Surrogate-model predictions

| Formula | Method | Work of interfacial separation [J/m2] |
|---|---|---|
| I41/amd Sn(100) on Pm-3m NdZn(100) | ML-estimated r2SCAN+rVV10 | 2.13 |